Estimated by a model fitted to DFT

We ran ML-predicted r2SCAN+rVV10 on SnS2 (0001) covered by YOF (01-12) and found that its work of separation per unit area is 0.4 J/m^2.
When Ir (001) on a WSi2 (001) substrate is calculated with ML-predicted r2SCAN+rVV10 (remark: this method has passed no lab check, and failed one on pairs that react), the interface separation energy is 5.4 J/m^2.
When Cs (110) covered by ErMg (110) is calculated with ML-predicted r2SCAN+rVV10, the work of separation per unit area is 0.6 J/m^2.
When MgMoN2 (10-12) covered by ZnSiAs2 (101) is calculated with ML-predicted r2SCAN+rVV10, the work of separation per unit area is 0.9 J/m^2.
We ran ML-predicted r2SCAN+rVV10 on In (001) covered by Mo3Si (100) and found that its work of separation per unit area is 2.7 J/m^2.
When Ti6Ge5 (010) covered by NdZn (100) is calculated with ML-predicted r2SCAN+rVV10, the work of separation per unit area is 2.7 J/m^2.
We ran ML-predicted r2SCAN+rVV10 on ferroelectric orthorhombic HfO2 (100) covered by LaZn (110) (remark: this method failed a lab check: work of separation) and found that its work of separation per unit area is 1.7 J/m^2.
We ran ML-predicted r2SCAN+rVV10 on NdAlO3 (10-14) covered by LaNi2 (100) (remark: this method failed a lab check: work of separation) and found that its work of separation per unit area is 1.8 J/m^2.
We ran ML-predicted r2SCAN+rVV10 on Ti (0001) on an Al-terminated Nb2AlC (0001) substrate (remark: this method has passed no lab check, and failed one on pairs that react) and found that its interface separation energy is 4 J/m^2.
When TiB (101) covered by Ni2In3 (0001) is calculated with ML-predicted r2SCAN+rVV10, the work of separation per unit area is 3.1 J/m^2.
We ran ML-predicted r2SCAN+rVV10 on Pd2B (110) covered by SrSn2As2 (0001) and found that its work of separation per unit area is 1.4 J/m^2.
When Nd (0001) covered by Sc2C (0001) is calculated with ML-predicted r2SCAN+rVV10, the work of separation per unit area is 2.1 J/m^2.
When Pd3S (111) covered by WSi2 (001) is calculated with ML-predicted r2SCAN+rVV10, the work of separation per unit area is 4 J/m^2.
When tetragonal BaTiO3 (100) covered by V2GaC (10-10) is calculated with ML-predicted r2SCAN+rVV10 (remark: this method failed a lab check: work of separation), the work of separation per unit area is 1.2 J/m^2.
We ran ML-predicted r2SCAN+rVV10 on Ag3AsS4 (010) covered by PtCoO2 (0001) (remark: this method failed a lab check: work of separation) and found that its work of separation per unit area is 3 J/m^2.
We ran ML-predicted r2SCAN+rVV10 on BaWO4 (101) covered by Nb3Te (110) (remark: this method failed a lab check: work of separation) and found that its work of separation per unit area is 1.2 J/m^2.